ML estimates for real and hypothetical materials (not first-principles results)

* KNdS₂(101̄4)/InP(100) interface: ML-r2SCAN+rVV10 (remark: this method failed a lab check) work of separation 0.84 J/m²
* 1L-HfSe₂ contacted by Nb₂CS₂: ML-r2SCAN+rVV10 with HSE06 band edges (remark: this method failed a lab check) barrier height Φ_Bn 0.88 eV
* MgAg₆Al₂ (P4₂/mnm): ML-r²SCAN ΔH_f -0.07 eV per atom
* Na3Ce2VSe6 (C2/m): ML-HSE06 estimated band-gap energy 0.70 eV
* monolayer TiS3 on Ni(100): ML-r2SCAN+rVV10 energy per unit area to separate the interface into unrelaxed slabs 3.44 J/m²
* NaBa₃SiS₃ (Pban), T = 300 K: ML-r2SCAN+rVV10 isotope-pure lattice thermal conductivity (LTC) 2.26 W/(m·K)
* ZnCoFe₄O₈ (F4̄3m): ML-r2SCAN+U and HSE06 electronic dielectric constant 5.01
* Sr6ZnAgO2 (I41/amd): ML-r2SCAN+rVV10 estimated band-gap energy 0.00 eV
* RbYU2O8 (R-3m), temperature: 300: ML-r²SCAN Tr(κ_L)/3 of the isotopically pure material at room temperature (BTE, r2SCAN functional) 4.6 W/(m·K)
* a-Ge₂₀S₃₈Se₃₄Sn₈: ML-r²SCAN (remark: a learned potential made the glass) static relative permittivity 7.8
* Ga(010)/InTaO₄(1̄11) (wolframite type) interface: ML-r2SCAN+rVV10 (remark: this method failed a lab check) work of separation 1.06 J/m²
* AlₓGa₁₋ₓAs (x = 0.25)/HgₓMg₁₋ₓS (x = 0.25) interface, (001) orientation, at the in-plane lattice constant of GaAs: ML-HSE06 + SOC (remark: this method failed a lab check) conduction band offset ΔE_c (positive if lower in the first layer) -0.46 eV
* NiAl(110)/FeSe₂(101) stack: ML-r2SCAN+rVV10 with HSE06 band edges (remark: this method failed a lab check) barrier height Φ_Bn 1.04 eV
* ThPd₂Si₂ (P4/nmm), (101) surface: ML-r²SCAN WF 3.20 eV
* Rh alloyed with I (T = 750 K): ML-r²SCAN ΔG_seg (bulk → GB) -1.29 eV
* Ni(111)/TiN(110) (rock salt type) interface: ML-r2SCAN+rVV10 (remark: this method failed a lab check) work of separation 3.60 J/m²